| Formula | Space group | Case | Theory | Remark | Result |
|---|---|---|---|---|---|
| β-MnTe2O5 | - | Cu at the Mn position, at the allowed chemical potentials that minimize its formation energy | ML-r2SCAN with HSE06 band edges | further charges may be stable | defect formation enthalpy with the Fermi energy at midgap 0.41 eV |
| CdSnAsP | Cc | P vacancy defect, at the allowed chemical potentials that minimize its formation energy | ML-r2SCAN+rVV10 with HSE06 band edges | further charges may be stable | defect formation enthalpy with the Fermi energy at midgap 1.49 eV |
| Cs2Li2Al9Cr3S20 | P21/c | Cr vacancy, in the growth that favours it most | ML-r2SCAN with HSE06 band edges | further charges may be stable | defect formation enthalpy with the Fermi energy at midgap 2.39 eV |
| KSi2P3 | C2/c | Rh at the Si position | an ML model of the study of a defect (r2SCAN, against HSE06's band edges) | further charges may be stable | defect formation energy at mid-gap under the most favorable growth conditions 2.44 eV |